Estimates, from a fitted model

Columns: ML-estimated Debye temperature [K]; ML-estimated heat of formation [eV/atom]; ML-estimated modulus of compression [GPa]
IrAu2 | 223 0.21 225
P213 Pt0.97Fe0.03AlS | 303 -0.89 140
LiCa2Nd5Si8O24 | 508 -3.45 122
HoFe4As12 | 414 -0.37 124
Gd12Co5Cd0.5Ga0.5 | 182 -0.22 48.3
Ba3Fe2Si3O12 | 425 -2.95 94
LaRh3Si | 286 -0.85 143
Dy2Fe6Ge3Mo2O19 | 446 -2.13 145